Neural-network predictions for possibly hypothetical materials (not first-principles results)

formula & space group & method & result \\
\hline
film of TiN (001) on V-terminated VB₂ (0001) & - & ML-r²SCAN+rVV10 & film–substrate separation 2.05 angstrom \\
Co2Ni2Sn3PdO12 & P2/c & ML-r²SCAN+U & valence-band separation E_v1 − E_v2 within the VBM spin channel 0.005 eV \\
rhombohedral Th₂H₂TeSe₂ & R-3m, No. 166 & ML-r²SCAN+rVV10 & m_e* (DOS) 1.82 m_e \\
rhombohedral C₁₅H₁₅ClN₂O₄ & R-3m, No. 166 & ML-r²SCAN+rVV10 & estimated direct gap E_g,dir with spin-orbit coupling included 2.73 eV \\
Fe5GaSi2 & R-3m & ML-r2SCAN meta-GGA & ρλ along the worst axis 17.0 ×10⁻¹⁶ Ω m² \\
triclinic Ni₃AlO₆ & P1, No. 1 & ML-r²SCAN+U & valence-band separation E_v1 − E_v2 within the VBM spin channel 0.159 eV \\
orthorhombic BaY₅Ge₃S & P2₁2₁2₁, No. 19 & ML-r2SCAN meta-GGA & largest principal value of ω_p 1.50 eV \\
Cd4MnSe5 & Cm & ML-r²SCAN and PBEsol+U & energy harvesting figure of merit in the optimum orientation 0.71 GPa \\
tetragonal LaCa₂H₇ & P4₁2₁2, No. 92 & ML-r2SCAN meta-GGA & highest shear-mode piezoelectric charge coefficient 1.45 pC/N \\
rhombohedral Y₃Hf₉Nb₂Si₃ & R32, No. 155 & ML-r2SCAN meta-GGA & net magnetic moment μ 0.001 Bohr magnetons per atom \\
hexagonal Ti₄AsN₂S & P-6m2, No. 187 & ML-r2SCAN meta-GGA & longitudinal speed of sound 8.24 km s⁻¹ \\
CaAuBiSe3 & P21/m & ML-r²SCAN+rVV10 & single-crystal elastic constant C13 32 GPa \\